Sr5Ca10Mn6 (space group C2/c) was studied in ML-DFT-r2SCAN, where its rms band velocity at the Fermi level equals 1.75 ×10⁵ m/s.

GaSb₃Zr₅ (space group P6₃/mcm, hexagonal) was studied in ML-DFT-r2SCAN, where its rms band velocity at the Fermi level equals 3.59 ×10⁵ m/s.

Within ML-DFT-r2SCAN, NiOsV₂ (space group P4/mmm, tetragonal) is found to have an rms band velocity at the Fermi level of 3.56 ×10⁵ m/s.

InMnS₃Zr (space group Cmcm, orthorhombic) was studied in ML-DFT-r2SCAN, where its rms band velocity at the Fermi level equals 3.45 ×10⁵ m/s.

NiTeY (space group Imma, orthorhombic) was studied in ML-DFT-r2SCAN, where its rms band velocity at the Fermi level equals 3.37 ×10⁵ m/s.

Au₅Co (space group P4/mcc, tetragonal) was studied in ML-DFT-r2SCAN, where its rms band velocity at the Fermi level equals 6.96 ×10⁵ m/s.

Within ML-r²SCAN+rVV10, Ba₄I₃Si (space group P2/c, monoclinic) is found to have an rms band velocity at the Fermi level of 4.90 ×10⁵ m/s.

MoNTa (space group C2/m, monoclinic) was studied in ML-DFT-r2SCAN, where its rms band velocity at the Fermi level equals 6.16 ×10⁵ m/s.

Ga₉Mg₂Sr₃ (space group Immm, orthorhombic) was studied in ML-DFT-r2SCAN, where its rms band velocity at the Fermi level equals 6.40 ×10⁵ m/s.

SrAg5Sn2 (space group Immm) was studied in ML-DFT-r2SCAN, where its rms band velocity at the Fermi level equals 7.79 ×10⁵ m/s.

AgLaSn (space group P6₃mc, hexagonal) was studied in ML-DFT-r2SCAN, where its rms band velocity at the Fermi level equals 3.43 ×10⁵ m/s.

Ti5Nb6Te10 (space group C2/c) was studied in ML-DFT-r2SCAN, where its rms band velocity at the Fermi level equals 1.82 ×10⁵ m/s.

Within ML-DFT-r2SCAN, Ca3Pd7Ga2 (space group R-3m) is found to have an rms band velocity at the Fermi level of 5.19 ×10⁵ m/s.

Within ML-DFT-r2SCAN, Ho3Cu2Pt (space group P-3m1) is found to have an rms band velocity at the Fermi level of 5.21 ×10⁵ m/s.

Within ML-DFT-r2SCAN, Co4Ga3Ir (space group P4/mmm) is found to have an rms band velocity at the Fermi level of 3.70 ×10⁵ m/s.

Within ML-DFT-r2SCAN, AlC₂CuFe₄ (space group P6̄m2, hexagonal) is found to have an rms band velocity at the Fermi level of 2.30 ×10⁵ m/s.

ScP2O6 (space group R3) was studied in ML-r²SCAN+rVV10, where its rms band velocity at the Fermi level equals 1.46 ×10⁵ m/s.

Ag₄Mg₂RhZn₂ (space group P2/m, monoclinic) was studied in ML-DFT-r2SCAN, where its rms band velocity at the Fermi level equals 8.6 ×10⁵ m/s.

Hf₃La₄Os₂W₂Zr (space group Cmmm, orthorhombic) was studied in ML-DFT-r2SCAN, where its rms band velocity at the Fermi level equals 2.95 ×10⁵ m/s.

NiPd₉Ti₂ (space group P4/mmm, tetragonal) was studied in ML-DFT-r2SCAN, where its rms band velocity at the Fermi level equals 3.01 ×10⁵ m/s.

Al₇Sc₅ (space group Pm, monoclinic) was studied in ML-DFT-r2SCAN, where its rms band velocity at the Fermi level equals 3.34 ×10⁵ m/s.

Al₃Ge₆Ir₁₂Si₆Zr₁₄ (space group R3, rhombohedral) was studied in ML-DFT-r2SCAN, where its rms band velocity at the Fermi level equals 2.37 ×10⁵ m/s.

Y5CdFe4Pd2Pt2 (space group Pmm2) was studied in ML-DFT-r2SCAN, where its rms band velocity at the Fermi level equals 2.57 ×10⁵ m/s.

Within ML-DFT-r2SCAN, C₅Hf₄Ni₃ (space group C2/m, monoclinic) is found to have an rms band velocity at the Fermi level of 3.13 ×10⁵ m/s.

Within ML-DFT-r2SCAN, Ir₂La₁₀Sc₂ThY₁₂ (space group P4/mmm, tetragonal) is found to have an rms band velocity at the Fermi level of 2.46 ×10⁵ m/s.

LaSb₂Zn (space group P4/nmm, tetragonal) was studied in ML-r²SCAN+rVV10, where its rms band velocity at the Fermi level equals 8.2 ×10⁵ m/s.

Within ML-DFT-r2SCAN, La2Pt3P (space group Fmmm) is found to have an rms band velocity at the Fermi level of 3.54 ×10⁵ m/s.

Ga₂Ru₂Sc (space group Pbcm, orthorhombic) was studied in ML-DFT-r2SCAN, where its rms band velocity at the Fermi level equals 3.39 ×10⁵ m/s.

Within ML-DFT-r2SCAN, La2Pt2Si (space group Immm) is found to have an rms band velocity at the Fermi level of 4.87 ×10⁵ m/s.

Within ML-DFT-r2SCAN, IrMoP₂Sr (space group I4̄m2, tetragonal) is found to have an rms band velocity at the Fermi level of 3.55 ×10⁵ m/s.

RhIrFeSe4 (space group Cm) was studied in ML-DFT-r2SCAN, where its rms band velocity at the Fermi level equals 1.60 ×10⁵ m/s.

Pb₅RhTe₁₂ (space group C2/m, monoclinic) was studied in ML-r²SCAN+rVV10, where its rms band velocity at the Fermi level equals 4.10 ×10⁵ m/s.